These calculated values have been blurred a little, so none is exact

| Crystal | Space group | System | Method | Remark | Result |
|---|---|---|---|---|---|
| wurtzite BeO | P6_3mc, hexagonal | interstitial sulfur diffusion, q=+2 | approximate r2SCAN | - | E_mig along [1 1 0] 0.32 eV |
| SiC | P63mc | Zn migration by the interstitial mechanism, 4H, charge +2 | approximate r2SCAN | - | energy barrier for migration within the (0 0 1) plane 1.19 eV |
| garnet Y3Al5O12 | Ia-3d, cubic | interstitial magnesium diffusion, q=+2 | approximate r2SCAN | - | migration barrier in all three dimensions 1.1 eV |
| Ga2O3 | C2/m | B migration by the vacancy mechanism, β-phase, on Ga's site, paired with a vacancy of Ga, charge -3 | approximate r2SCAN | - | E_mig along [0 1 0] 1.83 eV |
| rhombohedral LaAlO3 | R-3c, rhombohedral | interstitial tantalum diffusion, q=+2, unpaired electrons: 1 | approximate r2SCAN | - | migration barrier in all three dimensions 0.94 eV |
| InP | - | vacancy-mediated titanium diffusion on the indium sublattice, q=-2 | approximate r2SCAN | - | migration barrier in all three dimensions 1.66 eV |
| corundum Al2O3 | R-3c, rhombohedral | interstitial fluorine diffusion, q=-1 | approximate HSE06 | - | migration barrier in all three dimensions 2.23 eV |
| SiGe | F-43m | O migration by the interstitial mechanism, ordered zinc-blende, charge 0 | approximate r2SCAN | The final single points moved r2SCAN's barrier by -0.16 eV, so it depends on the k-points, or on which electronic state a run finds | migration barrier in all three dimensions 1.79 eV |
| zincblende BAs | F-43m, cubic | interstitial antimony diffusion, q=+1 | approximate r2SCAN | - | migration barrier in all three dimensions 3.2 eV |
| Ni | - | vacancy-mediated copper diffusion on the nickel sublattice | approximate r2SCAN | - | migration barrier in all three dimensions 0.84 eV |
| diamond-cubic C | Fd-3m, cubic | interstitial hydrogen diffusion, q=-1 | approximate HSE06 | - | migration barrier in all three dimensions 2.82 eV |
| AlN | - | vacancy-mediated zirconium diffusion on the aluminum sublattice, q=-2 | approximate r2SCAN | - | migration barrier in all three dimensions 2.79 eV |
| Si | - | vacancy-mediated nitrogen diffusion on the silicon sublattice, q=0, unpaired electrons: 1 | approximate r2SCAN | The program warned of excitonic_instability at the lowest form or on the highest hop, so an electronic state may not be the lowest | migration barrier in all three dimensions 2.57 eV |
| ZnO | P63mc | Sc migration by the vacancy mechanism, wurtzite, on Zn's site, paired with a vacancy of Zn, charge -1 | approximate r2SCAN | - | energy barrier for migration within the (0 0 1) plane 1.06 eV |
| orthorhombic YF3 | Pnma, orthorhombic | interstitial lithium diffusion, q=+1 | approximate HSE06 | - | E_mig along [0 1 0] 0.92 eV |
| HfZrO4 | Pc | Pt migration by the interstitial mechanism, ordered ferroelectric, charge +2 | approximate r2SCAN | - | E_mig along [1 0 0] 1.93 eV |
| monoclinic HfO2 | P2_1/c, monoclinic | interstitial copper diffusion, q=+2, unpaired electrons: 1 | approximate r2SCAN | - | migration barrier in all three dimensions 2.91 eV |
| rutile GeO2 | P4_2/mnm, tetragonal | interstitial gallium diffusion, q=+3 | approximate r2SCAN | - | E_mig along [0 0 1] 0.76 eV |
| anatase TiO2 | I4_1/amd, tetragonal | vacancy-mediated yttrium diffusion on the titanium sublattice, q=-5 | approximate r2SCAN | The guest and the vacancy have formal charges of one sign, so they may repel, and be kept together only by the definition | E_mig along [0 1 0] 2.01 eV |
| ZnTe | - | interstitial zirconium diffusion, q=+2, unpaired electrons: 2 | approximate r2SCAN | The search reached its limit of time before it had tried every likely hop, so a lower path is likelier than usual; If the spin changes on the way, to 0 unpaired electrons, the barrier in r2SCAN could be as low as 1.25 eV | migration barrier in all three dimensions 1.68 eV |
| hexagonal BN | P6_3/mmc, hexagonal | interstitial silicon diffusion, q=+2 | approximate HSE06 | - | energy barrier for migration within the (0 0 1) plane 0 eV |
| ZnSe | - | interstitial gallium diffusion, q=+1 | approximate r2SCAN | - | migration barrier in all three dimensions 1.16 eV |
| W | Im-3m | Ti migration by the vacancy mechanism, bcc, on W's site, paired with a vacancy of W | approximate r2SCAN | - | migration barrier in all three dimensions 1.88 eV |
| bulk 2H-MoS2 | P6_3/mmc, hexagonal | interstitial boron diffusion, q=-1 | approximate r2SCAN | - | energy barrier for migration within the (0 0 1) plane 1.24 eV |
| zincblende ZnS | F-43m, cubic | interstitial boron diffusion, q=-1 | approximate r2SCAN | - | migration barrier in all three dimensions 0.59 eV |
| GaSb | - | interstitial helium diffusion, q=0 | approximate r2SCAN | - | migration barrier in all three dimensions 0.49 eV |
| bixbyite In2O3 | Ia-3, cubic | interstitial molybdenum diffusion, q=+3, unpaired electrons: 3 | approximate HSE06 | At the lowest form or the saddle a carrier is only weakly bound, and spreads over much of the supercell | migration barrier in all three dimensions 2.04 eV |
| GaP | - | vacancy-mediated selenium diffusion on the phosphorus sublattice, q=-2 | approximate r2SCAN | - | migration barrier in all three dimensions 3.12 eV |
| Nb | - | vacancy-mediated molybdenum diffusion on the niobium sublattice | approximate r2SCAN | - | migration barrier in all three dimensions 1 eV |
| fluorite-type CaF2 | Fm-3m, cubic | interstitial platinum diffusion, q=+2 | approximate r2SCAN | - | migration barrier in all three dimensions 1.64 eV |
| InGaAs2 | P-4m2 | Cl migration by the interstitial mechanism, ordered zinc-blende, charge +1 | approximate r2SCAN | - | energy barrier for migration within the (0 0 1) plane 1.6 eV |
| Ge | - | interstitial manganese diffusion, q=+2, unpaired electrons: 5 | approximate r2SCAN | - | migration barrier in all three dimensions 0.27 eV |